The numbers that follow are not calculations or measurements: all are machine-learned estimates of what the specified method would give. Some random noise has been added.

Within ML-predicted r2SCAN, the segregation energy (energy change on moving the dopant from inside the semiconductor to its most stable interface site) for B at an interstitial site located at the Ge(110)/C49-TiSi2 (C49) boundary (remark: an idealized interface) comes to -3.6 eV.
[ML-predicted r2SCAN] The dopant segregation energy (best interface site relative to the semiconductor interior, negative if the interface is preferred) for the B_i defect at the interface that SiGe(001) forms with Mg (remark: an idealized interface) is -3.6 eV.
Next is interstitial Cu located at the SiGe(110)/Hf5Ga3 boundary (remark: an idealized interface), where ML-predicted r2SCAN puts the dopant segregation energy (positive if the dopant prefers the semiconductor interior to every interface site) at -1.6 eV.
Checked the ML-predicted r2SCAN dopant segregation energy for Bi on the Si sublattice at the interface of V on SiGe(001) (remark: an idealized interface) and got about -1.0 eV.
With the ML-predicted r2SCAN functional, the energy of segregation (dopant at the optimal interface site minus dopant in the semiconductor) for the F interstitial at the boundary between Si(111) and a film of PdCu3 (remark: an idealized interface) works out to -1.1 eV.
The ML-predicted r2SCAN result for the bulk-to-interface transfer energy (dopant energy at the best interface site minus that in the semiconductor) of one H atom in an interstitial position at the interface of WGe2 on Si(001) (remark: an idealized interface) is -0.8 eV.
